Estimates from a network trained on simulations (not calculations)

Task: estimate the ML-DFT (r2SCAN) result for InScO2(O2) in Cm.
Answer: maximum longitudinal piezoelectric coefficient e<sub>33</sub>* 0.99 C/m2

Q: What does ML-DFT (r2SCAN) give for InGa<sub>3</sub>Ag<sub>8</sub>B<sub>4</sub>S<sub>16</sub> in I-4, tetragonal?
A: The maximum longitudinal piezoelectric coefficient e<sub>33</sub>* is 0.33 C/m2.

Task: estimate the ML-DFT (r2SCAN) result for Mg<sub>2</sub>GaSbO<sub>6</sub> in R3, rhombohedral.
Answer: maximum longitudinal piezoelectric coefficient e<sub>33</sub>* 0.59 C/m2

Task: estimate the ML-r2SCAN+rVV10 and r2SCAN result for Mg<sub>3</sub>CdTe<sub>4</sub> in P-43m, cubic.
Answer: maximum longitudinal piezoelectric coefficient e<sub>33</sub>* 0.17 C/m2